NiHf3P3As4 (space group Pm) by ML-r²SCAN -> ΔE_f -0.80 eV per atom
Al2Au4Ti (space group P63/mmc) by ML-r²SCAN -> ΔE_f -0.38 eV per atom